Estimated by a model fitted to DFT

According to surrogate r2SCAN+rVV10, MoGe2(100) grown on Pa(110) has a W_sep of 3.51 J m-2.